Calculated results with some random noise added

{"formula": "monoclinic HfO2", "sg": "P21/c", "case": "Lu on Hf's site next to S on O's site", "xc": "approximate DFT-HSE06", "remark": "the host may rearrange around Lu_Hf–S_O(+5); Lu_Hf–S_O(+5) may not be converged; the host may rearrange around S_O(+6); S_O(+6) may not be converged; a level of Lu_Hf–S_O may be missing", "binding energy (Lu_Hf (q = -1) + S_O (q = +6) ⇌ (Lu_Hf-S_O) (q = +5), positive if bound) [eV]": 1.76}